The (10-11) surface of NiNb2O6 [P-31m] (from the bulk band edges) was studied in ML-hybrid DFT (HSE06), where its electron affinity χ equals 4.30 eV.
A (001) slab of NdTeO3Br [P4/nmm] (from the bulk band edges) was studied in ML-hybrid DFT (HSE06) (remark: 4f levels left out), where its electron affinity χ equals 4.89 eV.
Within ML-hybrid DFT (HSE06), the (110) surface of TaBiO4 [C2/m] (from the bulk band edges) is found to have an electron affinity χ of 2.53 eV.
Within ML-DFT (r2SCAN), the (10-11) surface of AlAsO4 [P3121] (from the bulk band edges) is found to have an electron affinity χ of 3.88 eV.
Within ML-hybrid DFT (HSE06), a (101) slab of Pr2Ti3O9 [Imma] (from the bulk band edges) (remark: 4f levels left out) is found to have an electron affinity χ of 3.15 eV.
A (-111) slab of BaHgPt2F12 [P1] (from the bulk band edges) was studied in ML-DFT (r2SCAN), where its electron affinity χ equals 6.15 eV.
A (100) slab of Sr4Si7As16O36 [P2_1] (from the bulk band edges) was studied in ML-hybrid DFT (HSE06), where its electron affinity χ equals 2.76 eV.
Within ML-hybrid DFT (HSE06), the (30-1) surface of CdZnSe2 [Cm] (from the bulk band edges) is found to have an electron affinity χ of 4.39 eV.
A (20-3) slab of Sb2InS4Cl [C2/m] (from the bulk band edges) was studied in ML-r2SCAN+rVV10, where its electron affinity χ equals 4.51 eV.
Within ML-r2SCAN+rVV10, a (114) slab of Nd5AgSe8 [I-4] (from the bulk band edges) (remark: 4f levels left out) is found to have an electron affinity χ of 3.53 eV.
Within ML-r2SCAN+rVV10, a (001) slab of Ba3BiP [Pnma] (from the bulk band edges) is found to have an electron affinity χ of 1.75 eV.
Within ML-hybrid DFT (HSE06), a (011) slab of CuWO4 [P2/c] (from the bulk band edges) is found to have an electron affinity χ of 4.83 eV.
The (10-10) surface of Mg3BN3 [P63/mmc] (from the bulk band edges) was studied in ML-DFT (r2SCAN), where its electron affinity χ equals 2.26 eV.
Within ML-DFT (r2SCAN), a (101) slab of BaZr3O4N2 [C2/m] (from the bulk band edges) is found to have an electron affinity χ of 2.01 eV.
A (100) slab of Ca3NI3 [I4_132] (from the bulk band edges) was studied in ML-hybrid DFT (HSE06), where its electron affinity χ equals 2.06 eV.
A (10-11) slab of CaCd2N2 [P-3m1] (from the bulk band edges) was studied in ML-hybrid DFT (HSE06), where its electron affinity χ equals 3.02 eV.